According to ML-r2SCAN meta-GGA, hexagonal Al3Pd2Ni [P6/mmm, #191] has a compression modulus of 158 GPa.
According to ML-r2SCAN meta-GGA, monoclinic W2Ta2Sc3KO16 [P2/c, #13] has a compression modulus of 108 GPa.
At the ML-r2SCAN+rVV10 level, orthorhombic YCdKTe3 [Cmcm, #63] shows a compression modulus of 23 GPa.
According to ML-r2SCAN+rVV10, rhombohedral CoCa [R-3m, #166] has a compression modulus of 34 GPa.
According to ML-r2SCAN meta-GGA, tetragonal RhPd48Sn8Fe7 [P4/mmm, #123] has a compression modulus of 176 GPa.
According to ML-r2SCAN meta-GGA, rhombohedral Pt8Ti3Mg2La [R-3m, #166] has a compression modulus of 157 GPa.
According to ML-r2SCAN meta-GGA, HoIrTi [P-62m] has a compression modulus of 131 GPa.
At the ML-r2SCAN+rVV10 level, ZrTiSn8S20 [P-1] shows a compression modulus of 36 GPa.